crystal; space group; system; functional; surface energy [J m⁻²]
Zn4GaAl5Se12; P1; (1-10) surface plane; ML-r²SCAN+rVV10; 0.58
Y8RhS7; Cmmm; (010) surface plane; ML-r2SCAN; 0.71
NiAu; R-3m; (0001) surface; ML-r2SCAN; 0.94
ScPd5; P6/mmm; (10-10) surface plane; ML-PBEsol; 1.58